Estimates, from a fitted model

ML-estimated Young modulus [gigapascals]
Ba0.92Ni4Sb6.8Sn5.2 | 115
C2Se | 14.8
Sm2CdAl2O7 | 229
CIn3 | 78
HfZrMoC3 (Fm-3m, No. 225) | 433
LiTlCo2Si2 | 130
CoGe3 | 163
Ta0.2V0.8C | 472
GaFe2B2 | 250
SbFe3 | 127
Cu2Sb2TiZn | 114
Sr2ZrP4C3N8 | 108
VNiF | 147
Na4RuH6 | 49.3
CrSn0.485Pb0.485 | 88
CoNi7Sn0.48Si7.52 | 206
SrMn2Ga4As3P3 | 90
CsO3Ta | 102
MnSn0.96Si0.04 | 113
Ta0.84Fe0.16 | 223
Ti2.5Ni2Sn0.5 | 153
SrBi2 | 46.0
Ho2O2.3S0.7 (Ia-3, No. 206) | 170
Fe3As0.8N0.3 | 155